Estimates from a network trained on simulations for possibly hypothetical materials:

compound, symmetry, case, functional, remark, result
Ga25Sn22Se53 glass (at.%), -, -, ML-r2SCAN+rVV10, a learned potential made the glass, energy of formation -0.4 eV/atom
ScNbCu, P4/nmm, (001) surface, ML-DFT-r2SCAN, -, r2SCAN-calculated adsorption energy E_ads for NH3 -1.0 eV
GaBiPtTe3, P2/m, -, ML-DFT-HSE06, -, predicted energy gap 0.0 eV
Sc0.83Si0.09Na0.08O0.59N0.59 glass, -, -, ML-r2SCAN+rVV10, a learned potential made the glass, Young's modulus 138 GPa
Cs4 O4 Sn1, P42/nmc, -, ML-DFT-HSE06, -, predicted energy gap 4.0 eV
Bi2 O12 Pd2 Ru1 W1, P1, -, ML-DFT-HSE06, -, predicted energy gap 1.1 eV
Bi1 Cu1 O8 W2, P-1, point defect Cr_Cu, ML-r2SCAN with HSE06 band edges, further charges may be stable, transition level ε(+1/0) measured from the VBM 1.7 eV
"SnF3 (110)/MgO (100) junction, lattice match 2", -, -, ML-r2SCAN+rVV10, this method failed a lab check, interface separation energy 0.5 J/m^2
crystalline HfNbN2/amorphous Al2O3 interface, -, -, ML-DFT-r2SCAN, a learned potential made the glass; this method failed a lab check, effective work function 4.9 eV
1L PdSe2/Co (10-10), -, -, ML-r2SCAN+rVV10, -, energy per unit area to separate the interface into unrelaxed slabs 3.6 J/m^2
monolayer PbI2 on Ir(111), -, -, ML-r2SCAN+rVV10 with HSE06 band edges, this method failed a lab check, n-type SBH 0.4 eV
amorphous La57Si30Ta13 oxide, -, -, ML-DFT-r2SCAN, a learned potential made the glass, static dielectric constant 18